Update: Fe1 Pb2 ML-estimated highest optical phonon frequency is 146 cm⁻¹.